crystalline Zr$_{3}$AlC$_{4}$/a-HfSiO$_{4}$ interface by ML-r²SCAN (remark: a learned potential made the glass) => work per unit area to separate the interface without relaxation 2.29 J/m2